Approximate values: calculated results with some random noise added.

Method: approximate r²SCAN+rVV10 with HSE06 band edges; property: CBM of WSSe relative to PtSSe; structure: a bilayer with WSSe on top of PtSSe; value: about 0.18 eV.
For reference, the approximate r²SCAN+rVV10 with HSE06 band edges CBM of ZrSSe relative to PtSe2 for a bilayer with ZrSSe on top of PtSe2 is about -0.9 eV.
In approximate r²SCAN+rVV10 with HSE06 band edges, the CBM of GaS relative to MgAl2S4 associated with a bilayer with GaS on top of MgAl2S4 is about -0.8 eV.
The predicted CBM of PbI2 relative to PtO2 for PbI2 on PtO2, using approximate r²SCAN+rVV10 with HSE06 band edges, is 0.56 eV.
